Rough figures, taken from calculations and perturbed at random.

This section concerns crystalline VC on amorphous HfSiO4 with 7 O/nm² between them (remark: a learned potential made the glass; doubtful), whose p-type barrier height in approximate r2SCAN with HSE06 band edges is 3.46 eV.
Density functional theory with approximate r2SCAN+rVV10 with HSE06 band edges puts the VBO (PtSe2 − ZrSeS) for monolayer ZrSeS stacked on monolayer PtSe2 (remark: this method failed a lab check: barrier for holes) at about 0.16 eV.
The entry for the Zn0.4375Mg0.5625Se/CdS interface grown on InP(001) records the approximate HSE06 + SOC VBO (Zn0.4375Mg0.5625Se − CdS) as 0.3 eV.
For the CBO (CaS − C) of cubic CaS(100)/cubic C(100), approximate r2SCAN+rVV10 with HSE06 band edges yields -3.0 eV.
For interstitial Cu at the Al0.25Ga0.75As/GaAs(001) interface (1.56×10¹⁴ per cm²), the energy change on moving from the main interface site to an interstitial site in the interior of GaAs expected from approximate r2SCAN is 0.13 eV.
For a complex of tellurium on the phosphorus site and zinc on the gallium site (Te_P–Zn_Ga) in zinc blende GaP (No. 216), the approximate HSE06 binding energy Eb (neutral pair from neutral constituents, positive if bound) is about 3.1 eV.
The approximate r2SCAN functional places the minimum energy found with respect to the nearest pair for charge 0 and defect–defect distance 4.01 Å for a complex of a substitutional carbon atom and a substitutional tin atom (C_Ge–Sn_Ge) in diamond-cubic Ge (No. 227) at 0.21 eV.
For reference, the approximate r2SCAN binding energy Eb (Al_Si^{-1} + v_N^{+3} -> (Al_Si–v_N)^{+2}, positive if bound) for a complex of aluminum on the silicon site and a missing nitrogen atom (Al_Si–v_N) in Si2N2O (No. 36) (remark: Al_Si–v_N(+2) can rearrange into a lower defect; Al_Si–v_N can rearrange into a lower defect; v_N(+3) can rearrange into a lower defect; v_N can rearrange into a lower defect) is 2.54 eV.
We consider silicon interstitial migration in rhombohedral YOF (q = 0) (remark: In r2SCAN a form with the displaced host atom further from the guest, or the host further rearranged, lies up to 0.4 eV below the lowest compact form; In r2SCAN the search met a form with two or more host atoms on other elements' sites, 1.7 eV under the path's top), for which the approximate r2SCAN three-dimensional diffusion barrier (upper limit) is about 1.72 eV.
We consider Al on Hf's site in HfO2 (Pca21) (remark: the host may rearrange around Al_Hf(+1)), for which the approximate PBE0 transition level ε(+1/0) measured from the VBM is about 0.90 eV.
With approximate r2SCAN, the impurity energy at the interface relative to the Si interior for the Si-on-Si0.75Ge0.25(001) heterojunction with B incorporated on an interfacial Ge or Si lattice site (1.66×10¹⁴ per cm²) (remark: the alloy is an ordered stand-in) is about -0.10 eV.
For the transition level ε(+2/0) measured from the VBM of a complex of a missing phosphorus atom and interstitial hydrogen (v_P–H_i) in zinc blende GaP (remark: v_P–H_i can rearrange into a lower defect), approximate r2SCAN yields 0.39 eV.
Within the approximate HSE06 approximation, the transition level ε(+1/0) measured from the VBM for a complex of carbon on the oxygen site and carbon on the oxygen site (C_O–C_O) in ferroelectric orthorhombic HfO2 (remark: a level of C_O–C_O may be missing) takes the value about 3.9 eV.
Entry for the interface between In0.5Ga0.5As and the InP(001) substrate: approximate r2SCAN VBO (In0.5Ga0.5As − InP) = about 0.45 eV.
For the minimum energy found with respect to the nearest pair for charge +2 and defect–defect distance 3.74 Å for a complex of aluminum on the gallium site and fluorine on the nitrogen site (Al_Ga–F_N) in wurtzite GaN, the approximate r2SCAN value is about -0.2 eV.
